Values estimated by a neural network (not first-principles results):

Formula, Space group, System, Functional, Remark, Result
LaZn on GaN(0001), -, -, ML-r2SCAN with HSE06 band edges, this method failed a lab check, electron barrier 0.67 eV
CaTc2Re2Ru45Os6, P-6m2, -, ML-r²SCAN, -, bulk modulus 326 GPa
C15H13FN2O, C2, -, ML-r2SCAN+rVV10, -, shear modulus 5.0 GPa
sodium indium oxide (NaInO3), R-3c, -, ML-HSE, -, estimated band gap 3.20 eV
MgAl2HfSb4, Pc, -, ML-r²SCAN, -, electronic permittivity by r2SCAN 12.0
amorphous Nb0.6Ti0.4O2.3 on GaN, -, -, ML-r2SCAN with hybrid band edges, a learned potential made the glass; this method failed a lab check, electron barrier 0.73 eV
body-centered cubic W(111) deposited on SrO(100), -, -, ML-r2SCAN+rVV10 with HSE06 band edges, this method failed a lab check, electron barrier 0.74 eV
rock-salt NbN(100) deposited on Ca3Ti2O7(100), -, -, ML-r2SCAN+rVV10 with HSE06 band edges, this method failed a lab check, electron barrier 0.22 eV
iron nickel silicide (FeNi3Si8), Pm-3m, (111) facet, ML-r²SCAN, -, surface energy 1.33 J/m2
CdAl4As4Se, R3m, "point defect F_Se, Δμ at the growth limit of lowest defect ΔH_f", ML-r2SCAN with HSE06 band edges, further charges may be stable, formation energy with Fermi level in mid gap 1.24 eV
PtGe2 on SiGe(001), -, -, ML-r2SCAN with HSE06 band edges, this method failed a lab check, electron barrier 0.87 eV
monolayer MoSi2N4 on Zn(0001), -, -, ML-r2SCAN+rVV10 with HSE06 band edges, this method failed a lab check, electron barrier 0.35 eV
KIn7Si3Te3P7, R3m, -, ML-GW (G0W0 from r2SCAN), -, estimated band gap 0.81 eV
BeCdGe2As4, I-4, point defect H_i, "an ML model of the study of a defect (r2SCAN, against HSE06's band edges)", further charges may be stable, "defect's formation energy in mid-gap, under the growth that favours it 1.79 eV"
intermetallic Fe2PdPt4W2, Pmmm, -, ML-r²SCAN, -, formation energy -0.22 eV/atom
Ag2F(10-10) deposited on InBr(010), -, -, ML-r2SCAN+rVV10 with HSE06 band edges, this method failed a lab check, electron barrier 1.03 eV
CaAc3SbSe3, P4/mmm, -, ML-r2SCAN+rVV10, -, bulk modulus 61 GPa
nickel beryllium boride (Ni5Be4B2), P-3m1, -, ML-r²SCAN, -, resistivity at 300 K 15.3 μΩ cm
In0.125Ga0.875As0.6875Sb0.3125/InAs0.5P0.5 on GaAs(001), -, -, ML-HSE06 with spin–orbit coupling, this method failed a lab check, electron barrier from the first layer into the second -0.33 eV
niobium manganese silicide (Nb2MnSi2), C2/m, -, ML-r²SCAN, -, estimated band gap 0.00 eV
calcium cadmium gallium oxide (Ca7CdGa16O32), P-43m, -, ML-r²SCAN, -, shear modulus 51 GPa
non-crystalline Hf0.88Y0.12O1.12N0.55, -, -, ML-r2SCAN+rVV10, a learned potential made the glass, formation energy -3.06 eV/atom
CuMg on amorphous ZrO2 with 2 O/nm² between them, -, -, ML-r²SCAN, a learned potential made the glass, unrelaxed work of separation 3.02 J/m²
NiGa on InP(001), -, -, ML-r²SCAN, -, interface energy 0.80 J/m²